# Estimates from a network trained on simulations

When K4AlAsSe9 in P-1 is calculated with ML-r²SCAN, the effective mass of electrons is 1.77 m0. When a (110)-oriented AgMg2InS4 surface in Pmn21 is calculated with ML-r²SCAN, the ionization energy is 6.23 eV. We ran ML-r²SCAN on MoNiPt in P3m1 and found that its enthalpy of formation is -0.14 eV per atom. We ran ML-r²SCAN with HSE06 band edges on substitutional N on the S site in CuBSeS in Cc (remark: further charges may be stable) and found that its (−/0) acceptor level above the valence band is 0.09 eV. When MgGeF4·H2F in P-1 is calculated with ML-r²SCAN, the ε(0) is 7.2. When a (10-10)-oriented La2Mo4S15 surface in P31c (from the bulk band edges) is calculated with ML-HSE, the ionization energy is 5.95 eV. We ran ML-HSE06 + SOC on Al0.75Ga0.25As0.3125P0.6875/Al0.125Ga0.875P on InP(001) (remark: this method failed a lab check) and found that its valence band offset ΔE_v (positive if lower in Al0.125Ga0.875P) is -0.27 eV. When one indium and one strontium atom with their lattice sites swapped in Sr2In2O2Se3 in C2/m (charge: 0) is calculated with ML-r²SCAN, the formation energy of a close antisite pair is 1.89 eV. We ran ML-r²SCAN+rVV10 with HSE06 band edges on GeSe(001) [Pnma]/LaFeO3(100) [Pnma] and found that its valence band offset ΔE_v (positive if lower in LaFeO3) is 2.10 eV. We ran ML-r²SCAN on SiP8RuPt3Rh in R-3m and found that its shear elastic modulus is 97 GPa. When Ca2CoO4 in Pnma is calculated with ML-r²SCAN, the enthalpy of formation is -2.33 eV per atom. When a (11-23)-oriented K4MgBi2 surface in R-3m is calculated with an ML model of the study of adsorption in HSE06+D4 (starting from r²SCAN+rVV10's structures), the adsorption energy E_ads of CO calculated using HSE06 with the D4 dispersion correction is -0.32 eV. We ran ML-r²SCAN+rVV10 on Al(110) [Fm-3m] deposited on KMgH3(110) [Pm-3m] (remark: this method failed a lab check) and found that its work per unit area to separate the interface into two free surfaces is 0.98 J m-2. When an interstitial Li atom in AgIn5Se8 in P-42m is calculated with ML-DD-RSH-CAM (remark: further charges may be stable), the (0/+) donor level above the valence band is 1.60 eV. When amorphous Hf52Sr21Si16Ti11 oxide is calculated with ML-r²SCAN (remark: a learned potential made the glass), the ε_s is 14.7. When the interface between Pd3Pb and SiGe(110) is calculated with ML-r²SCAN, the interfacial energy per unit area (γ_int) is -0.45 J m-2. When Y14Ti7Cu3Ni28Ge22 in Pmn21 is calculated with ML-r²SCAN, the incompressibility is 133 GPa. We ran ML-r²SCAN on the interface between Zr5Si3 and 3C-SiC(001) and found that its interfacial energy per unit area (γ_int) is 1.99 J m-2. We ran ML-r²SCAN on non-crystalline Ta21B4.7Al4.4Ti1.3O68.7 (remark: a learned potential made the glass) and found that its ε_s is 14.2. When BaSrY2S5 in P4/mmm is calculated with ML-HSE06 + SOC, the effective mass of electrons is 0.47 m0. We ran ML-r²SCAN on ScPtIrO6 in P-31c and found that its predicted bandgap is 0.00 eV. When AlGaSb (Al content 81.25%)/Hg0.375Zn0.5Cd0.125S grown on Zn0.52Cd0.48Se(110) is calculated with ML-HSE06 + SOC (remark: this method failed a lab check), the valence band offset ΔE_v (positive if lower in Hg0.375Zn0.5Cd0.125S) is 1.56 eV. We ran ML-r²SCAN+rVV10 with HSE06 band edges on a TiN(100) [Fm-3m]/GaN(111)A [F-43m] stack (remark: this method failed a lab check) and found that its electron Schottky barrier is 1.07 eV. When Pt(111) on top of TiSi-ended Ti5Si3(10−11) is calculated with ML-r²SCAN+rVV10 (remark: this method failed a lab check), the reversible work per unit area to separate the interface into two free surfaces is 5.05 J m-2.